Calculated results with some random noise added

Within approximate HSE06 hybrid DFT, the H_i-H_i associate in 2H-AlN is found to have a (0/2-) thermodynamic transition level above the valence band edge of 4.52 eV.

The La_Hf-V_O associate in baddeleyite-type HfO2 was studied in approximate HSE06 hybrid DFT (remark: at or just beyond a band edge in HSE06), where its (2-/3-) thermodynamic transition level above the valence band edge equals 5.57 eV.

The N_O-Ti_Zr associate in m-ZrO2 was studied in approximate HSE06 hybrid DFT, where its (3+/2+) thermodynamic transition level above the valence band edge equals 1.83 eV.

The V_Al-H_i associate in corundum (Al2O3) was studied in approximate HSE06 hybrid DFT, where its (-/2-) thermodynamic transition level above the valence band edge equals 1.35 eV.

Within approximate HSE06 hybrid DFT, the S_O-F_i associate in alpha-quartz SiO2 is found to have a (+/0) thermodynamic transition level above the valence band edge of 2.34 eV.

Within approximate HSE06 hybrid DFT, the Mg_C-Sn_C associate in cubic C in #227 is found to have a (+/0) thermodynamic transition level above the valence band edge of -0.01 eV.

The P_C-V_C associate in 4H-SiC in #186 was studied in approximate HSE06 hybrid DFT, where its (3+/2+) thermodynamic transition level above the valence band edge equals 0.83 eV.

The O_F-H_i associate in fluorite CaF2 was studied in approximate HSE06 hybrid DFT, where its (+/0) thermodynamic transition level above the valence band edge equals 1.84 eV.

The B_Ga-V_Ga associate in zinc-blende GaAs in #216 was studied in approximate HSE06 hybrid DFT (remark: B_Ga–v_Ga can rearrange into a lower defect), where its (-/2-) thermodynamic transition level above the valence band edge equals 0.11 eV.

Mg on Al's site next to Sr on La's site in rhombohedral LaAlO3 in R-3c was studied in approximate HSE06 hybrid DFT (remark: the host may rearrange around Mg_Al–Sr_La(+1)), where its (+/0) thermodynamic transition level above the valence band edge equals 0.6 eV.

The Al_La-O_i associate in hexagonal La2O3 was studied in approximate HSE06 hybrid DFT, where its (0/2-) thermodynamic transition level above the valence band edge equals 1.93 eV.

The P_Si-Y_Hf associate in tetragonal HfSiO4 in #141 was studied in approximate HSE06 hybrid DFT (remark: some electrons of P_Si–Y_Hf(-4) may be the host's own; P_Si–Y_Hf(-4) may not be converged), where its (2-/4-) thermodynamic transition level above the valence band edge equals 7.24 eV.

Mo_Ga in monoclinic Ga2O3 was studied in approximate HSE06 hybrid DFT, where its (+/0) thermodynamic transition level above the valence band edge equals 3.05 eV.

O on Se's site next to a vacancy of W in 2H-WSe2 in P63/mmc was studied in approximate HSE06 hybrid DFT, where its (-/2-) thermodynamic transition level above the valence band edge equals 0.73 eV.

The In_Sn-Sb_Sn associate in rutile SnO2 was studied in approximate HSE06 hybrid DFT, where its (+/0) thermodynamic transition level above the valence band edge equals 0.46 eV.

Al on Hf's site next to W on Hf's site in HfZrO4 in Pc (an ordered alloy) was studied in approximate HSE06 hybrid DFT, where its (+/0) thermodynamic transition level above the valence band edge equals 3.68 eV.